Estimates, from a fitted model

Each compound, then its ML-estimated band gap [electron volts]
Cs2TiS4Cu2: 2.3
Ag3 K1 La2 Te5: 1.3
B2 Bi3 I1 O7: 2.7
Ag1 Al1 Ge1 O4 (I-4): 3.8
BaMn0.17Te0.83O3: 2.5
Ba2.82Sr0.18In2O6 (I4/mmm): 2.9
Cu1 P1 Rb1 Se3 (Cmcm): 1.8
Al0.55B1.45Se3: 2.5
Cd0.7Zn0.3Te: 1.7
Na1 O6 Te2 Zn3: 3.5
Sr1.9Ba0.1Ca2Co4O10: 1.0
Hg0.75Cd0.25Te: 0.13
Ge2 Rb6 Se7: 2.4
Li0.07Ag0.93GaSe2: 1.8
Cd1 Se3 Tl1: 1.2
Cr2 Ga2 S9 Sr3: 1.8